Formula & Space group & Case & Theory & Remark & Result \\
\hline
graphite/single-layer α-In₂Se₃ (tetrahedral indium down) junction & - & - & ML-r²SCAN+rVV10 with HSE06 band edges & this method failed a lab check & φBn 0.54 eV \\
Y₂MoN₃ & P2₁/m & (101̄) surface & ML-r²SCAN & - & surface energy 1.24 J m⁻² \\
La₂AlCu₂Sn & I4₁md & - & ML-r²SCAN & - & elastic shear modulus 28.0 GPa \\
CdTi₂O₅ & Cmcm & - & ML-HSE06, on the structure from r²SCAN+U & - & high-frequency dielectric constant 4.35 \\
Ga4GeSb2Te & I-42m & (001) surface, from the bulk band edges & ML-r²SCAN+rVV10 & - & valence band maximum below the vacuum level 4.57 eV \\
indium (110) [I4/mmm]/indium phosphide (110) [F4̄3m] & - & - & ML-r²SCAN+rVV10 & this method failed a lab check & separation work 0.87 J m⁻² \\
CsAg₂I₃ & P2₁ & missing Cs atom (v_Cs) & ML-HSE06 & further charges may be stable & acceptor ionization energy (0/−) 0.29 eV \\
La₃Sm₆CuAg₂O₁₅ & C2/c & - & ML-r²SCAN & without LO-TO splitting & maximum zone-center phonon frequency (no LO-TO splitting) 616 cm-1 \\
ruthenium containing dissolved arsenic at 800 kelvin & - & - & ML-r²SCAN & - & segregation free energy at grain boundaries (ΔF_seg) -0.93 eV \\
Y₂Pd₁₂As₇ & P6̄ & (101̄0) surface & ML-RPBE & - & Cl adsorption energy (RPBE) -1.47 eV \\
YGa2 on diamond(110) & - & - & ML-r²SCAN with HSE06 band edges & this method failed a lab check & φBn 4.14 eV \\
iridium (111)–boron oxide (011̄1) (trigonal boria structure) interface & - & - & ML-r²SCAN+rVV10 with HSE06 band edges & - & φBn 4.02 eV \\
Cs3RbAg2S9 & Cmc21 & - & ML-r²SCAN & - & conduction-band effective mass 1.12 m_e \\
Cr₃SiSe₂ & Immm & (010) surface & ML-r²SCAN & - & WF 4.45 eV \\
Ti₄NbZn₃ & Pmmm & - & ML-r²SCAN & - & plasma energy 2.83 eV \\
GaYCr2O6 & R3 & - & ML-r²SCAN+U & - & conduction-band effective mass 2.11 m_e \\